These calculated values have been blurred a little, so none is exact.

Result for vacancy-mediated Mg diffusion on the Ga sublattice in GaSb (F-43m, zinc-blende, q = -4) (remark: The guest and the vacancy have formal charges of one sign, so they may repel, and be kept together only by the definition; In r2SCAN a form with the empty site further from the guest, or the host further rearranged, lies up to 0.1 eV below the lowest compact form; The r2SCAN search in 128 sites also met a path whose top is at only about 1.6 eV), approximate DFT-HSE06 level, energy at the top of the highest solute-atom jump: about 1.37 eV.
With approximate DFT-r2SCAN, the E<sub>b</sub> ((N<sub>O</sub>–Y<sub>Zr</sub>)<sup>••••</sup> formed from N<sub>O</sub><sup>•••••</sup> + Y<sub>Zr</sub>′, isolated defects minus complex) for N on O's site next to Y on Zr's site in monoclinic ZrO2 (P21/c) is 1.10 eV.
In this work, the conduction band offset E<sub>c</sub>(KTa<sub>0.5</sub>Nb<sub>0.5</sub>O<sub>3</sub>) − E<sub>c</sub>(SrHfO<sub>3</sub>) for SrHfO3/KTa0.5Nb0.5O3 on KTa0.5Nb0.5O3(001) (remark: this method failed a lab check: barrier for electrons) at the approximate dielectric-dependent hybrid with spin–orbit coupling level is -2.9 eV.
Estimated E<sub>m</sub> (3D) for N hopping between interstitial positions in GaP (F-43m, zinc-blende, q = 0, unpaired electrons: 1) (approximate DFT-HSE06): 1.59 eV.
Note that the approximate DFT-r2SCAN ε(0/-1) − E<sub>v</sub> for Al on Ga's site next to Ca on Ga's site in beta-Ga2O3 (C2/m) is 0.7 eV.
According to approximate DFT-r2SCAN, the E<sub>m</sub> (3D) for H hopping between interstitial positions in GaSb (F-43m, zinc-blende, q = -1) equals 0.91 eV.
Within approximate r2SCAN+rVV10 with HSE06 band edges, the n-type SBH for Pm-3m CuAu3(110) on I-42d CuGaSe2(110) (remark: this method failed a lab check: a barrier's change between two metals on one substrate) comes to 0.28 eV.
Checked the approximate r2SCAN (VASP, relaxed) E<sub>seg</sub> (bulk → site) for S for Si in the film (site 2, with 2 Ti, 3 Ge and 2 Si as neighbours) at a contact of amorphous Ti0.50(Si,Ge)0.50 on Si0.5Ge0.5, sample 1 and got -2.54 eV.
For F on O's site next to interstitial O in α-Al2O3 (R-3c) (remark: the host may rearrange around F_O–O_i(+2); the host may rearrange around F_O–O_i(+1)), the ε(+2/+1) − E<sub>v</sub> expected from approximate DFT-r2SCAN is about 0.50 eV.
Going by approximate DFT-HSE06, the E<sub>b</sub> (neutral defects, isolated defects minus complex) for N<sub>O</sub>–C<sub>Al</sub> in sapphire (Al<sub>2</sub>O<sub>3</sub>) should be 5.1 eV.
The approximate r2SCAN+rVV10 with HSE06 band edges value of the conduction band offset E<sub>c</sub>(SrZrN<sub>2</sub>) − E<sub>c</sub>(MgTe) for MgTe(11-20) (P6<sub>3</sub>mc) covered by SrZrN<sub>2</sub>(10-14) (R-3m) is about -0.81 eV.
Q: What is the approximate r2SCAN+rVV10 with HSE06 band edges n-type SBH for Pnma TiSi(001) on P-3m1 HfSe2(0001) (remark: this method failed a lab check: a barrier's change between two metals on one substrate)? A: -0.3 eV.
